| Compound | Symmetry | Functional | n_⊥c (λ = 589 nm) |
|---|---|---|---|
| KLaTeS | R3m | ML-r²SCAN shifted to the HSE06 gap+SOC | 2.7 |